At the ML-HSE06 level, N on O's site in Rb2TeO4 (Ama2) (remark: further charges may be stable) shows a (1+/0) donor level above the valence band of 1.71 eV.
According to ML-r²SCAN+rVV10 with HSE06 band edges, Cl at the S position (ClS) in Ca2SnS3 (P-3m1, #164) (remark: further charges may be stable) has a (1+/0) donor level above the valence band of 1.95 eV.
According to ML-r²SCAN+rVV10 with HSE06 band edges, the Hg vacancy (VHg) in HgIn2Te4 (P2_12_12_1, #19) (remark: further charges may be stable) has a (1+/0) donor level above the valence band of 0.08 eV.
At the ML-DD-RSH-CAM level, Al on Zn's site in CuZn3InS5 (P1) (remark: further charges may be stable) shows a (1+/0) donor level above the valence band of 2.98 eV.